Si5GeO12(201) surface in C2, No. 5 by ML-DFT-r2SCAN -> valence band maximum below the vacuum level 7.84 eV
YVO4 in R3m, No. 160, at 300 K by ML-DFT-r2SCAN -> κL (isotopically pure) 4.6 W/mK
Ba6Sr6HfZrO16 in Fm-3m, No. 225 by ML-DFT-r2SCAN -> high-frequency dielectric constant 3.66
V3CrGaFeIr4(001) surface in Pm, No. 6 by ML-DFT-r2SCAN -> meta-GGA (r2SCAN) adsorption energy for *H -0.68 eV
single-layer phosphorene/aluminum (111) by ML-r²SCAN+rVV10 -> work of adhesion W_adh for rigid separation 0.70 J m-2
Ba2SrHo6O12 in Pnma by ML-r²SCAN+rVV10 -> formation energy -3.72 eV atom⁻¹
RuTi in Pm-3m, (110) surface by ML-RPBE -> DFT (RPBE) adsorption energy for Cl* -1.93 eV
Bi-doped Mo at 600 K by ML-DFT-r2SCAN -> grain-boundary segregation free energy ΔG_seg -1.64 eV
HfNb5C5 in C2/m, No. 12 by ML-DFT-r2SCAN -> predicted band gap 0.00 eV
Si2(ZrN2)N2 in Aea2, In on Si's site by ML-r²SCAN with HSE06 band edges (remark: further charges may be stable) -> charge-state transition level (0/-) referenced to the VBM 0.60 eV
tetragonal cobalt distannide (110) on rhombohedral barium hexafluorotitanate (10-10) by ML-r²SCAN+rVV10 with HSE06 band edges (remark: this method failed a lab check) -> Schottky barrier height for electrons 0.63 eV
MnRhAl2 in P4/mmm, No. 123 by ML-DFT-r2SCAN -> shear modulus 90 GPa